According to ML-r2SCAN+U+rVV10, La3SiGeClO8 (P21/m) has an estimated VBM–CBM gap of 5.0 eV.
According to ML-DFT-r2SCAN, tetragonal Zr7InSbMo3P3 (P4mm) has an estimated VBM–CBM gap of 0.0 eV.
According to ML-DFT-r2SCAN, tetragonal CuLaN2Ge2 (P4mm) has an estimated VBM–CBM gap of 0.0 eV.
At the ML-DFT-r2SCAN level, tetragonal Os5Ga3 (P4/mmm) shows an estimated VBM–CBM gap of 0.0 eV.